Estimates, from a fitted model

Columns: ML-estimated elastic constant c11 [GPa]; ML-estimated characteristic Debye temperature [K]; ML-estimated total thermal conductivity [W/(m K)]; ML-estimated average volume per atom [Å³]
Al0.99Rh1.01 is 325 500 103 13.28
Cs5Ge2Cl9 is 26.2 140 0.427 35.2
Hf0.08Zr0.92C0.94 is 464 680 28.8 13.26
Cs2AgAuF6 is 57 180 0.84 19.14
Fd-3m Tb2Zr2O7 is 310 520 1.94 13.25
Ta0.88W0.12 is 293 270 43.4 17.79
PdS0.01O0.99 is 240 320 17.9 12.13
cubic Cd2Si (Fm-3m, #225) is 107 270 10.5 21.9